Calculated results with some random noise added

Formula, System, Theory, Result
diamond (C), Al replacing a C atom next to a Mg atom occupying a C site, approximate HSE06, E(0/-1) − E_VBM 1.65 eV
α-Al2O3, nearest-neighbour configuration of Si occupying one Al site and the N_O substitutional defect, approximate HSE06, E(+3/+2) − E_VBM 0.42 eV